| Crystal | Symmetry | System | Functional | Remark | Result |
|---|---|---|---|---|---|
| Ti7Al | P-43m | - | ML-r2SCAN meta-GGA | - | shear modulus 39.3 GPa |
| amorphous Nb81Ca19 | - | - | ML-r2SCAN meta-GGA | a learned potential made the glass; the modulus is about 15% above a fully relaxed glass's | elastic modulus 60 GPa |
| Cr(110)/NaTaO3(120) (orthorhombic perovskite type) interface | - | - | ML-r2SCAN+rVV10 with HSE06 band edges | - | n-type barrier height 0.00 eV |
| PdSi3P4 | I-42m | - | ML-r2SCAN meta-GGA | - | static dielectric constant κ 19.3 |
| IrTi5 | P63/m | - | ML-r2SCAN meta-GGA | - | shear modulus 48.5 GPa |
| Nb2Cu | P42/mnm | (001) surface | ML-r2SCAN meta-GGA | - | workfunction 4.07 eV |
| Cu3KSe2(001) surface | I-4m2 | from the bulk band edges | ML-HSE06 hybrid DFT | - | ionization potential (IP) 2.39 eV |
| film of La3Sn7 on GaN(000-1) | - | - | ML-r2SCAN meta-GGA | - | energy per unit interface area 0.97 J/m^2 |
| CrMn2As4 | C2/m | - | ML-HSE06 hybrid DFT | - | predicted bandgap energy 0.00 eV |
| Ta4Ba5O14 | Cmmm | - | ML-r2SCAN meta-GGA | - | K_0 145 GPa |
| Pbcn W2C(010) on Cmcm Ca3VN3(100) | - | - | ML-r2SCAN+rVV10 | this method failed a lab check | W_sep 2.37 J/m^2 |
| Pd(111)/BeAl2O4(100) (olivine type) interface | - | - | ML-r2SCAN+rVV10 with HSE06 band edges | - | n-type barrier height 5.82 eV |